{"compound": "Li(110) [Im-3m] on a Ca₃SiO(001) [Pnma] substrate", "method": "ML-r²SCAN+rVV10", "remark": "this method failed a lab check", "W_sep [J/m²]": 0.9}
{"compound": "NaCl(100) [Fm-3m] on a RbLaS₂(0001) [R-3m] substrate", "method": "ML-r²SCAN+rVV10", "remark": "this method failed a lab check", "W_sep [J/m²]": 0.1}
{"compound": "MnTe(10-10) [P6₃/mmc] on a Sb₂Se₃(100) [Pnma] substrate", "method": "ML-r²SCAN+rVV10", "remark": "this method failed a lab check", "W_sep [J/m²]": 0.2}
{"compound": "AuSn(10-11) [P6₃/mmc] on a Si(110) [Fd-3m] substrate", "method": "ML-r²SCAN+rVV10", "remark": "this method failed a lab check", "W_sep [J/m²]": 2.0}
{"compound": "PaN(100) [Fm-3m] on a ZrGeO₄(001) [I4₁/a] substrate", "method": "ML-r²SCAN+rVV10", "remark": "this method failed a lab check", "W_sep [J/m²]": 2.2}
{"compound": "PrMg(111) [Pm-3m] on a Cu₂ZnSnSe₄(100) [I-4] substrate", "method": "ML-r²SCAN+rVV10", "remark": "this method failed a lab check", "W_sep [J/m²]": 3.0}
{"compound": "PtSi(101) [Pnma] on a CoGa(111) [Pm-3m] substrate", "method": "ML-r²SCAN+rVV10", "remark": "this method failed a lab check", "W_sep [J/m²]": 3.7}
{"compound": "Pm-3m SrHg(100) on P4/nmm SrHCl(001), fit 2", "method": "ML-r²SCAN+rVV10", "remark": "this method failed a lab check", "W_sep [J/m²]": 0.4}
{"compound": "Ta₂GaC(0001) [P6₃/mmc] on a GdTaO₄(001) [P2/c] substrate", "method": "ML-r²SCAN+rVV10", "remark": "this method failed a lab check", "W_sep [J/m²]": 2.4}
{"compound": "Rh(100) [Fm-3m] on a Cu(110) [Fm-3m] substrate, lattice match 4", "method": "ML-r²SCAN+rVV10", "remark": "this method failed a lab check", "W_sep [J/m²]": 4.1}
{"compound": "IrAs₃(100) [Im-3] on a MgTi₂O₅(001) [Cmcm] substrate", "method": "ML-r²SCAN+rVV10", "remark": "this method failed a lab check", "W_sep [J/m²]": 0.7}
{"compound": "Ag(100) [Fm-3m] on a Ta₃N₅(110) [Cmcm] substrate", "method": "ML-r²SCAN+rVV10", "remark": "this method failed a lab check", "W_sep [J/m²]": 1.1}